Machine-learning estimates, not calculations

crystal  space group  case  theory  remark  result
sinoite (disilicon dinitride oxide)  -  rhenium–hydrogen complex (Re(Si)–H(i))  ML-HSE06  -  binding energy of the complex (positive means attraction) for Re(Si)[0] + H(i)[0] -> (Re(Si)-H(i))[0] 2.1 eV
gallium phosphide  -  cadmium–nitrogen complex (Cd(Ga)–N(i))  ML-HSE06  shallow levels aren't counted  (0/−1) CTL above the VBM 0.95 eV
zinc-blende InP  F-43m  F on P's site next to a vacancy of P  estimated HSE06  shallow levels aren't counted  (+2/+1) CTL above the VBM 0.49 eV
monoclinic zirconia  -  selenium–zinc complex (Se(O)–Zn(Zr))  ML-HSE06  shallow levels aren't counted  (+2/0) CTL above the VBM 1.64 eV
InGaZnO4  P2/m  S on O's site next to Sc on Zn's site, an ordered alloy  ML-estimated HSE06  shallow levels aren't counted  (+3/+1) CTL above the VBM 0.81 eV
ZnTe  F-43m  Nb migration by the vacancy mechanism, zinc-blende, on Zn's site, paired with a vacancy of Zn, charge -2  ML-r2SCAN  -  migration barrier 1.51 eV
4H-silicon carbide  P6_3mc, #186  defect pair of a carbon-on-silicon antisite defect and vanadium at an interstitial site  surrogate HSE06  -  binding energy of the complex (positive means attraction) for C(Si)[0] + vanadium(i)[0] -> (C(Si)-vanadium(i))[0] 1.89 eV
zinc oxide  -  phosphorus–hydrogen complex (P(O)–H(i))  ML-estimated HSE06  shallow levels aren't counted  (+4/+2) CTL above the VBM 0.05 eV